{"formula": "amorphous Hf52Sr33Nb15 oxide", "xc": "ML-r²SCAN+rVV10", "remark": "a learned potential made the glass", "formation energy relative to the pure elements [eV/atom]": -3.50}